Within ML-HSE06+SOC, the AlxGa1−xSb (x = 0.0625)/InAs1−xSbx (x = 0.125) heterojunction, pseudomorphic on CdTe(001) is found to have an estimated energy gap of the second layer of 0.077 eV.

GaIr2La2 in Immm was studied in ML-r²SCAN, where its color coordinate L* equals 73.1.

La2YCsSb2Te2 in R-3m was studied in ML-r²SCAN+rVV10, where its Young's modulus (Y) equals 61 GPa.

Within ML-r²SCAN, TiZn3BaN4 in Pmn21 is found to have an effective mass of the hole polaron of 2.04 m₀.

Within ML-r²SCAN, BiAl3Th in I4mm is found to have a color coordinate L* of 82.9.

Ag4Pd4Sm in I4/mmm was studied in ML-r²SCAN, where its ε2 at 2 eV excluding the intraband (Drude) term equals 16.2.

Within ML-r²SCAN, AlNb2Lu3Ba2S6O7 in Cm is found to have an elastic constant C33 of 120 GPa.

Within ML-r²SCAN, Mg5La4Ca in P4/mmm is found to have an ε2 at 0.5 eV excluding the intraband (Drude) term of 58.

Within ML-r²SCAN, Pt6Pd2NiSc3Ba3 in R-3 is found to have a reflectance (λ = 550 nm) of 47.8 %.

ZrNbMn in Imma was studied in ML-r²SCAN, where its localized surface plasmon resonance quality factor −ε1/ε2 at 633 nm equals 0.10.

Within ML-r²SCAN+SOC, Sc6Rb4Te6Se2S3 in P1 is found to have a spin splitting ΔEVB of 0.00 meV.

Sn9TiO20 in Cmmm was studied in ML-r²SCAN, where its upper limit of the phonon spectrum equals 783 cm-1.

Co2Al2Ta8Y6C15 in P-3m1 was studied in ML-revTPSS, where its DOS at EF equals 0.276 per eV per atom.

PbB2S4 in P21/c was studied in ML-r²SCAN, where its estimated ∂Eg/∂(ln V) equals 1.35 eV.

Within ML-r²SCAN+rVV10 with HSE06 band edges, I4/mmm CaO2(001) on F-43m GaP(110) is found to have a band offset CBM(film) − CBM(substrate) of 1.68 eV.

Within ML-r²SCAN+rVV10, Au (111) in contact with Hf-terminated SrHfO3 (010) (remark: this method failed a lab check) is found to have a Young contact angle θY of 101 °.

Within ML-r²SCAN+SOC, V2Ba5O4Se8 in R32 is found to have a spin splitting ΔEVB of 0.16 meV.

K2TaSbO6 in P4/mmm was studied in ML-r²SCAN and HSE06, where its frequency of the strongest IR mode equals 314 cm-1.

Pd5Ga15Ce8Ba12 in P1 was studied in ML-r²SCAN, where its (ρλ)_max (worst transport axis) equals 116 ×10⁻¹⁶ Ω m².

Within ML-r²SCAN, V3Rh in Cmcm is found to have a localized surface plasmon resonance quality factor −ε1/ε2 at 633 nm of 0.21.

Within ML-HSE06, a Nd monovacancy in TmNdTe3 in Cmc21 (remark: further charges may be stable; 4f levels left out) is found to have a charge-state transition level (+1/0) under the CBM of 0.84 eV.

Within ML-r²SCAN+rVV10, BaRuB in P4/nmm is found to have a current spin polarisation P of -4 %.

P42/mnm CoF2(100) on Fm-3m Mg2Si(110) was studied in ML-r²SCAN+rVV10 with HSE06 band edges, where its band offset CBM(film) − CBM(substrate) equals 1.57 eV.

Within ML-r²SCAN, Cs2MnO3 in Cmcm is found to have a Young's modulus (Y) of 38.3 GPa.